A fitted model's guesses for known or invented materials.

crystal, space group, case, theory, result
TiMnSn, Pbcm, -, ML-r²SCAN, free-carrier plasma frequency 2.33 eV
Sc2FeAl8, P4/mmm, "neutral vacant Al site (VAl), in the aluminum-rich limit", ML-r²SCAN, defect formation enthalpy ΔH_f 1.62 eV